- CoSi2(110)/antimonene monolayer junction: ML-r2SCAN+rVV10 with HSE06 band edges (remark: this method failed a lab check) n-type Schottky barrier 0.84 eV
- LaSc3Au2 (Pmc2_1): ML-DFT-r2SCAN predicted VBM–CBM gap 0.00 eV
- TaP(001) [I4_1md]/Ba3GeO(010) [Pnma]: ML-r2SCAN+rVV10 with HSE06 band edges (remark: this method failed a lab check) n-type Schottky barrier 0.61 eV
- barium dibromide (BaBr2) (P4/n), at 300 K: ML-r2SCAN+rVV10 isotopically pure κ_ph 0.72 W m-1 K-1
- ScCo on ZnTe(001): ML-DFT-r2SCAN energy per unit interface area 0.17 J m-2
- ZrHf2Sn3N6 (P6_3/mcm): ML-DFT-r2SCAN intraband plasma frequency 3.39 eV
- La3HgO2 (Immm): ML-DFT-r2SCAN formation energy from the elements -2.22 eV/atom
- Na3GaAsRh3Se7 (Pnma): ML-r2SCAN+rVV10 shear modulus G 33.5 GPa
- BaHfWO6 (P-31c), O migration by the vacancy mechanism, charge: -2, path: the easiest: ML-HSE06 on a learned potential's paths activation energy for migration 1.07 eV
- bilayer of ThRuSe4: ML-r2SCAN+rVV10 (remark: this method failed a lab check) work of separation 0.351 J m-2
- melt-quenched amorphous Si0.52Ge0.48O1.556N0.296: ML-r2SCAN+rVV10 (remark: a learned potential made the glass) Young's modulus 72 GPa
- junction between Al0.1875Ga0.8125As0.25Sb0.75 and In0.25Al0.75As0.875Sb0.125 (substrate: InP(001)): ML-HSE06 + spin-orbit coupling (remark: this method failed a lab check) E_v(Al0.1875Ga0.8125As0.25Sb0.75) - E_v(In0.25Al0.75As0.875Sb0.125) 0.78 eV
- melt-quenched amorphous 25.8Bi2O3·39TeO2·35.2ZrO2: ML-r2SCAN with HSE06's shift (remark: a learned potential made the glass; this method failed a lab check) predicted Tauc band gap 3.60 eV
- Fr2PtP2 (Cmcm), Ag interstitial: ML-r2SCAN with HSE06 band edges (remark: further charges may be stable) donor level (+/0) above E_v 1.21 eV
- CaSrPt (F-43m), Ca and Sr on each other's sites, charge: 0: ML-DFT-r2SCAN antisite pair formation energy (nearby sites) -0.14 eV
- melt-quenched amorphous B0.64Y0.36O1.327N0.115: ML-r2SCAN with HSE06's shift (remark: a learned potential made the glass; this method failed a lab check) predicted Tauc band gap 5.64 eV
- Ni4AlCrTi9O25 (P2_1): ML-DFT-HSE06 high-frequency dielectric constant 4.93
- NdTe(100) [Fm-3m]/SrHfO3(001) [Pnma]: ML-r2SCAN+rVV10 with HSE06 band edges (remark: this method failed a lab check; 4f levels left out) n-type Schottky barrier 1.01 eV
- Fe2PtPd9 (P2/m): ML-DFT-r2SCAN intraband plasma frequency 4.79 eV
- Ba3Zn4Al2 (C2/m): ML-DFT-r2SCAN formation energy from the elements -0.22 eV/atom
- Ba2AlOsO6 (Fm-3m), (111) surface: ML-DFT-r2SCAN E_vac − E_VBM 3.34 eV
- La6Y14Fe7Pd3 (P1): ML-DFT-r2SCAN (remark: without LO-TO splitting) ω_max(Γ) 207 cm-1
- Lu2AuMg (110) surface (Fm-3m): ML-DFT-r2SCAN energy of adsorption of OH (r²SCAN meta-GGA) -2.71 eV
- melt-quenched amorphous 31.6Ta2O5·51.3ZrO2·17.1WO3: ML-r2SCAN+rVV10 (remark: a learned potential made the glass) gravimetric density 6.65 g/cm^3
- TlKHfO3 (C2/c): ML-DFT-r2SCAN hole effective mass 1.63 mₑ
- Co3Al3Sb2O16 (P1): ML-r2SCAN+U CBM effective mass 15.1 mₑ
- Be4CrSiSe2S7 (P3), at 300 K: ML-r2SCAN+rVV10 isotopically pure κ_ph 16.8 W m-1 K-1
- BaZnOTe (Cmcm): ML-DFT-r2SCAN direction-averaged phonon thermal conductivity of the isotopically pure crystal at 300 K from the Boltzmann transport equation with r2SCAN 1.92 W m-1 K-1
- LiBe2InS4 (I-42m), antisite In on the Be sublattice, in the growth that favours it most: ML-r2SCAN with HSE06 band edges (remark: further charges may be stable) formation energy with the Fermi level at midgap 0.03 eV
- Pnma PtGe(011) on Fm-3m NaH(100): ML-r2SCAN+rVV10 with HSE06 band edges (remark: this method failed a lab check) n-type Schottky barrier 2.29 eV
- Au(111) in contact with fluorite-type ThO2(110): ML-r2SCAN+rVV10 with HSE06 band edges n-type Schottky barrier 4.31 eV
- FrRhTa6Br18 (P-31c): ML-r2SCAN+rVV10 CBM effective mass 9.2 mₑ